Estimates, from a fitted model

Columns: ML-estimated volume per atom [Å³ per atom]; ML-estimated Young's modulus [GPa]; ML-estimated thermal conductivity [W m⁻¹ K⁻¹]; ML-estimated linear thermal expansion coefficient [×10⁻⁶ K⁻¹]
Pr2W2C3 = 15.8 187 9.1 6.9
Sr₃GeO₅ (P4/ncc, #130) = 15.2 101 2.21 13.0
K₃TeNO₃ (Pmn2₁, #31) = 20 29.3 1.00 32.5
NaMnH₈Sr₄O₄ = 12.3 72 1.58 18.4
H₄YZr₃BrO₂ = 12.7 117 12.7 12.6
KAuSeO4F2 = 15.9 29.8 1.31 29.6
Gd₆Ta₄S₂₅ = 21 66 1.61 11.5
ErAgS₂ (I4₁md, #109) = 22 68 1.18 12.2
H10IC2N2F3 = 10.7 13.7 1.25 31.3
Y₀.₉₆Gd₀.₀₄Ir₂B₂ (Fddd, #70) = 14.4 146 20.1 6.7
ZnTl₂SiTe₄ = 30 29.0 0.499 16.7
TlC4O2F2H3S = 12.8 19.0 0.98 27.0
SrCu2Si2O7 = 12.6 104 3.26 7.4
FeScF₆ = 14.4 59 3.94 18.9
Rb₂P₂Eu₄Ta₂O₁₃ = 15.1 126 1.86 12.5
Na₄Mo₃Te₃Se₄N₃O₁₀ = 19.7 30.9 1.19 21.1
SeSF₂ = 20.0 14.1 1.25 34.0
La₃AlO₇ (Cmcm, #63) = 15.3 142 2.55 9.4
Mg₃Sb₄O₆F₆ = 14.2 86 2.24 11.7
SrFe₀.₈Cu₀.₂O₃ = 11.7 167 4.06 11.9
C₁₁Li₁₀F₂O₃Se = 11.2 54 3.11 23.4
SiH₇C₃NO₅F = 9.1 24.9 1.34 26.3
HSY = 15.5 150 5.4 11.9
Ce₂GaN = 21 111 5.7 12.0